Machine-learning estimates, not calculations

According to ML-estimated r²SCAN+rVV10, a cubic ZrRu(110)/bcc Ta(111) stack has a work of separation of 3.98 J/m².
According to ML-estimated r²SCAN+rVV10, P63/mmc SrIn2P2(0001) on P63/mmc YSF(0001) has a work of separation of 0.8 J/m².